{"compound": "CdZrSiO5", "space_group": "#15", "method": "ML-r²SCAN shifted to the HSE06 gap", "ideal PCE at 0.5 μm absorber thickness (direct transitions only) [%]": 0.0}
{"compound": "C9H18Br4O6", "space_group": "#1", "method": "ML-r²SCAN+rVV10 shifted to the HSE06 gap", "ideal PCE at 0.5 μm absorber thickness (direct transitions only) [%]": 0.0}